Output of a DFT surrogate for real and hypothetical materials (not simulated directly):

crystal	space group	system	theory	remark	result
tetragonal Y9Mg4Nb2WN17	No. 85	-	ML-r2SCAN	-	bulk modulus K 159 GPa
cubic CaZn3S4	No. 215	(1 0 0)-oriented surface, from the bulk band edges	ML-r2SCAN	-	ionization potential (IP) 5.64 eV
gold (111) on a barium fluoride (111) substrate	-	-	ML-r²SCAN+rVV10 with HSE06 band edges	-	n-type Schottky barrier 4.52 eV
R-3m NaInS2(10-14) on F-43m CuBr(100)	-	-	ML-r²SCAN+rVV10 with HSE06 band edges	-	band offset VBM(NaInS2) − VBM(CuBr) -1.43 eV
Sr2EuNbO6	P21/c	-	ML-r2SCAN	without LO-TO splitting	highest-frequency Γ mode without LO–TO splitting 750 cm-1
Pnma Sb2S3(100) on P-4m2 AlInP2(100) [zincblende (110)], fit 2	-	-	ML-r²SCAN+rVV10	this method failed a lab check	W_sep 0.48 J/m2
rhombohedral LiBiTe2	No. 166	-	ML-r2SCAN	-	r2SCAN high-frequency relative permittivity 15.0
tetragonal Ga7Ge21Pt7Rh3	No. 82	-	ML-r2SCAN	-	heat of formation -0.30 eV per atom